Machine-learning estimates, not calculations

a film of LaMg₂(111) on RuO₂(110) was studied in ML-r2SCAN+rVV10, where its interface separation energy equals 5.03 J m-2.
Fm-3m ThGe(100) on P4/nmm PbClF(001) was studied in ML-r2SCAN+rVV10 (remark: this method failed a lab check: work of separation), where its interface separation energy equals 0.91 J m-2.
a film of CuAu(101) on PdCoO₂(011̄2) was studied in ML-r2SCAN+rVV10, where its interface separation energy equals 1.84 J m-2.
Pnnm CuSe2(010) on Pnma TcP3(100) was studied in ML-r2SCAN+rVV10 (remark: this method failed a lab check: work of separation), where its interface separation energy equals 1.42 J m-2.
a film of WC(101̄0) on AlTaO₄(010) was studied in ML-r2SCAN+rVV10 (remark: this method failed a lab check: work of separation), where its interface separation energy equals 1.36 J m-2.
Within ML-r2SCAN+rVV10, a film of Y₂BiO₂(103) on LaCuO₂(011̄2) (remark: this method failed a lab check: work of separation) is found to have an interface separation energy of 1.1 J m-2.
a film of AgAlTe₂(101) on AlAs(110) was studied in ML-r2SCAN+rVV10, where its interface separation energy equals 0.55 J m-2.
a film of SnF₃(100) on CuRhO₂(011̄2) was studied in ML-r2SCAN+rVV10, where its interface separation energy equals 0.69 J m-2.
Within ML-r2SCAN+rVV10, P4/mbm Nb3Si2(110) on P-62m Pd2Si(10-10) is found to have an interface separation energy of 3.98 J m-2.
Al₃Sc(111) on top of AlN(112̄0) was studied in ML-r2SCAN+rVV10 (remark: this method failed its lab check), where its work of interfacial separation per unit area equals 2.06 J m-2.
a film of hexagonal C(0001) on RbLaO₂(101̄4) was studied in ML-r2SCAN+rVV10 (remark: this method failed a lab check: work of separation), where its interface separation energy equals 0.36 J m-2.
Within ML-r2SCAN+rVV10, Ni(111) on top of CaO(110) (remark: this method failed a lab check: a work of adhesion's change between two substrates) is found to have a work of interfacial separation per unit area of 1.71 J m-2.
a film of V₅Si₃(110) on Mg₂Ge(110) was studied in ML-r2SCAN+rVV10 (remark: this method failed a lab check: work of separation), where its interface separation energy equals 2.35 J m-2.
Within ML-r2SCAN+rVV10, a film of TiB₂(101̄2) on V₃Sb(100) is found to have an interface separation energy of 4.21 J m-2.
Within ML-r2SCAN+rVV10, Ba(110) on top of Pt-terminated PtCoO₂(0001) (remark: this method has passed no lab check, and failed one on pairs that react) is found to have a work of interfacial separation per unit area of 3.51 J m-2.
Within ML-r2SCAN+rVV10, a film of bcc W(111) on Na(110) is found to have an interface separation energy of 1.47 J m-2.
Within ML-r2SCAN+rVV10, a film of NaLuS₂(0001) on trigonal La₂O₃(011̄1) is found to have an interface separation energy of 0.58 J m-2.
Au(111) on top of YAlO₃(100) was studied in ML-r2SCAN+rVV10 (remark: this method failed a lab check: a work of adhesion's change between two substrates), where its work of interfacial separation per unit area equals 0.98 J m-2.
a film of AuSn(0001) on Na₂Se(111) was studied in ML-r2SCAN+rVV10 (remark: this method failed a lab check: work of separation), where its interface separation energy equals 0.86 J m-2.
P213 CoSi(111) on P-3m1 La2O2S(0001) was studied in ML-r2SCAN+rVV10 (remark: this method failed a lab check: work of separation), where its interface separation energy equals 1.34 J m-2.
Within ML-r2SCAN+rVV10, a film of trigonal Pr₂O₃(0001) on MgGeP₂(110) is found to have an interface separation energy of 1.19 J m-2.
a film of cubic HfO₂(111) on RbHoS₂(0001) was studied in ML-r2SCAN+rVV10, where its interface separation energy equals 0.21 J m-2.
a film of CuAu(001) on ThO₂(111) was studied in ML-r2SCAN+rVV10 (remark: this method failed a lab check: work of separation), where its interface separation energy equals 1.3 J m-2.
Sr(111) on top of B-terminated MgB₂(101̄4) was studied in ML-r2SCAN+rVV10 (remark: this method has passed no lab check, and failed one on pairs that react), where its work of interfacial separation per unit area equals 1.75 J m-2.
Within ML-r2SCAN+rVV10, a film of hexagonal CdSe(112̄0) on SrWO₄(101) is found to have an interface separation energy of 0.46 J m-2.
a film of AlInAs₂(112) [zincblende (110)] on ScAlN₂(010) [wurtzite (10-10)] was studied in ML-r2SCAN+rVV10, where its interface separation energy equals 1.56 J m-2.
P63/mmc Ti3AlC2(0001) on Pa-3 RuTe2(111) was studied in ML-r2SCAN+rVV10 (remark: this method failed a lab check: work of separation), where its interface separation energy equals 3.24 J m-2.
Within ML-r2SCAN+rVV10, a film of MnAs(101̄0) on AlTi₄N₃(0001) is found to have an interface separation energy of 3.12 J m-2.
Within ML-r2SCAN+rVV10, a film of Sr(0001) on AlP(110) (remark: this method failed a lab check: work of separation) is found to have an interface separation energy of 1.28 J m-2.
Within ML-r2SCAN+rVV10, Al₃Sc(111) on top of Mg-terminated MgB₂(0001) (remark: this method has passed no lab check, and failed one on pairs that react) is found to have a work of interfacial separation per unit area of 2.04 J m-2.
Within ML-r2SCAN+rVV10, Cmcm ScGe(010) on Pnma Na2S5(011) (remark: this method failed a lab check: work of separation) is found to have an interface separation energy of 1.84 J m-2.
Within ML-r2SCAN+rVV10, P-6m2 MoP(10-10) on P63/mmc Os(10-10) is found to have an interface separation energy of 4.12 J m-2.